Estimates for ideal, clean interfaces

PrH2(111) [Fm-3m]/BaO(100) [Fm-3m] junction
functional: ML-r2SCAN+rVV10
remark: this method failed a lab check: work of separation
work of separation: 0.51 J/m²

Ta2B(211) [I4/mcm]/InS(010) [Pnnm] junction
functional: ML-r2SCAN+rVV10
remark: this method failed a lab check: work of separation
work of separation: 2.93 J/m²

B13C2(01-12) [R-3m]/GdScO3(100) [Pnma] junction
functional: ML-r2SCAN+rVV10
remark: this method failed a lab check: work of separation
work of separation: 2.82 J/m²

TaN(100) [Fm-3m]/Y5Ge3(10-10) [P6_3/mcm] junction
functional: ML-r2SCAN+rVV10
work of separation: 2.3 J/m²

BaAg5(0001) [P6/mmm]/Mo2N(001) [I4_1/amd] junction
functional: ML-r2SCAN+rVV10
work of separation: 1.99 J/m²

Fe(110)/Ca-terminated CaTiO3(010)
functional: ML-r2SCAN+rVV10
remark: this method failed a lab check: a work of adhesion's change between two substrates
work of separation: 1.37 J/m²

CdTe(110) [F-43m]/HgCdO2(010) [C2/m] junction
functional: ML-r2SCAN+rVV10
work of separation: 0.66 J/m²

ScB2(0001) [P6/mmm]/CaAgAs(10-10) [P-62m] junction
functional: ML-r2SCAN+rVV10
remark: this method failed a lab check: work of separation
work of separation: 2.76 J/m²

TiAlN2(001) [P4/mmm] [rock salt (100)]/Cu3NbSe4(100) [P-43m] junction
functional: ML-r2SCAN+rVV10
remark: this method failed a lab check: work of separation
work of separation: 1.61 J/m²

NbGe2(10-10) [P6_222]/La4O4Se3(110) [Amm2] junction
functional: ML-r2SCAN+rVV10
remark: this method failed a lab check: work of separation
work of separation: 1.69 J/m²

Cu3TaSe4(100) [P-43m]/BaMoO4(001) [I4_1/a] junction
functional: ML-r2SCAN+rVV10
work of separation: 0.73 J/m²

P-421c Pd4Se(110) on I41/amd YSi2(101)
functional: ML-r2SCAN+rVV10
work of separation: 3.88 J/m²

P63/mmc RhTe(10-10) on Fm-3m TbTe(100)
functional: ML-r2SCAN+rVV10
work of separation: 1.11 J/m²

TmIn3(110) [Pm-3m]/Na2Te(110) [Fm-3m] junction
functional: ML-r2SCAN+rVV10
remark: this method failed a lab check: work of separation
work of separation: 0.71 J/m²

Zr(0001)/baddeleyite-structured HfO2(−111)
functional: ML-r2SCAN+rVV10
remark: this method failed a lab check: a work of adhesion's change between two substrates
work of separation: 2.3 J/m²

Pt(111)/ZrC(001)
functional: ML-r2SCAN+rVV10
remark: this method has passed no lab check, and failed one on pairs that react
work of separation: 3.39 J/m²